Within ML-r2SCAN with HSE06 band edges, LaPb3 on In2AsP(001) (remark: this method failed a lab check) is found to have a Schottky barrier to the conduction band of -0.4 eV.

Within ML-r2SCAN+rVV10 with HSE06 band edges, I-42d ZnSiAs2(110) on R3c LiNbO3(11-20) is found to have a band offset VBM(ZnSiAs2) − VBM(LiNbO3) of 4.0 eV.

Within ML-HSE06 + spin-orbit coupling, a GaSb/GaSb0.9375As0.0625 heterostructure, strained to GaAs0.0625Sb0.9375 (001) (remark: this method failed a lab check) is found to have a band offset CBM(GaAs0.0625Sb0.9375) − CBM(GaSb) of -0.1 eV.

Within ML-DFT-HSE06, amorphous S90Sr10 oxide (remark: a learned potential made the glass) is found to have a predicted band gap including tail states of 5.3 eV.

C5H11NO2 (space group Pnma) was studied in ML-r2SCAN+rVV10, where its E_f equals -0.4 eV atom⁻¹.

Within ML-DFT-r2SCAN, a dilute Hf solute in Ga (space group Fm-3m) is found to have a heat of solution with respect to the pure elemental solute of -1.0 eV.

Sc3Ru2Ge3 (space group P4mm) was studied in ML-DFT-r2SCAN, where its B0 equals 122 GPa.

Within ML-r2SCAN+rVV10 with HSE06 band edges, monolayer PdSe2 on a graphite electrode (remark: this method failed a lab check) is found to have a Schottky barrier to the conduction band of 1.0 eV.

Within ML-DFT-HSE06, MoNbRa2O6 (space group P-1) is found to have a predicted VBM–CBM gap of 1.4 eV.

Within ML-r2SCAN+D4, LiNa2P7(100) (space group P-1) is found to have a γ_surf of 0.3 J/m^2.

Within an ML model of the study of adsorption in HSE06+D4 (starting from r2SCAN's structures), SnGeTe2(010) (space group Pm) is found to have a ΔE_S* (HSE06+D4) of 0.4 eV.

Within ML-r2SCAN+rVV10, ZnNaP (space group P-1) is found to have an E_f of -0.5 eV atom⁻¹.

Within ML-r2SCAN with HSE06 band edges, the CuZn/Si(001) interface, with interfacial Ca (remark: this method failed a lab check) is found to have a Schottky barrier to the conduction band of 0.4 eV.

Within ML-r2SCAN with HSE06 band edges, a Ni atom occupying a Li lattice site in IrLi3H6 (space group C2) (remark: further charges may be stable) is found to have a (0/−1) charge transition level above the VBM of 3.6 eV.

Cd2KBr5 (space group P2_1/m) was studied in ML-r2SCAN+rVV10, where its valence-band hole effective mass equals 2.6 m_e.

AlSbO3 (space group P2_12_12_1) was studied in ML-r2SCAN+U and HSE06, where its static εr equals 9.

Hf0.81Si0.12In0.07O1.108N0.571 glass was studied in ML-r2SCAN+rVV10 (remark: a learned potential made the glass), where its tensile modulus equals 152 GPa.

MoSi2 on ZnTe(001) was studied in ML-DFT-r2SCAN, where its interfacial energy γ equals 2.1 J/m^2.

Ga2ZnCu4Sr (space group R-3m) was studied in ML-DFT-r2SCAN, where its plasma frequency equals 6.1 eV.

amorphous SiO2/HfO2 with a mixed-oxide dipole layer (75% Lu, 25% Eu) was studied in ML-DFT-r2SCAN (remark: a learned potential made the glass; this method failed a lab check; the HfO2 is largely crystalline), where its shift in threshold voltage equals -0.30 V.

monolayer SnS2 on a TiSe2 electrode was studied in ML-r2SCAN+rVV10, where its work of adhesion W_adh for rigid separation equals 0.2 J/m^2.

Within ML-r2SCAN+rVV10, Fm-3m LaTe(100) on P4132 Nb3Al2C(100) (remark: this method failed a lab check) is found to have a work of separation W_sep of 1.9 J/m^2.

Within ML-DFT-r2SCAN, Ta with Sb in solid solution (600 K) is found to have a segregation free energy at grain boundaries (ΔF_seg) of -0.7 eV.

Within ML-DFT-r2SCAN, Mg2YCa2(100) (space group Cmmm) is found to have a vacuum work function of 2.9 eV.

Within ML-r2SCAN on a learned potential's paths, interstitial Y diffusion in Ga2Al2ScZrY2 (space group R3m) (path: the easiest) is found to have an E_mig of 0.6 eV.

AlPd6Ba2Ge (space group Immm) was studied in ML-DFT-r2SCAN, where its plasma frequency equals 3.0 eV.

Within ML-r2SCAN, quasi-harmonic to first order, Ag2Rh3Sr8 (space group Cmmm) is found to have a direction-averaged linear expansion coefficient αL(300 K) computed with the r2SCAN functional of 17 ×10⁻⁶ K⁻¹.

Nb2Na6O7 (space group P-1) was studied in ML-DFT-r2SCAN, where its shear modulus μ equals 46 GPa.

B-terminated ScB2(0001) covered by Os(0001) was studied in ML-r2SCAN+rVV10 (remark: this method failed a lab check), where its work of separation W_sep equals 5.7 J/m^2.

Within ML-r2SCAN+rVV10, double-layer ZrSeS (remark: this method failed a lab check) is found to have an ideal work of separation of 0.28 J/m^2.

Within ML-r2SCAN+rVV10, 86.4WO3–13.6La2O3 glass (mol%) (remark: a learned potential made the glass) is found to have a dens. of 5.8 g/cm³.

VCo2Au (space group Ama2) was studied in ML-DFT-r2SCAN, where its plasma frequency equals 2.3 eV.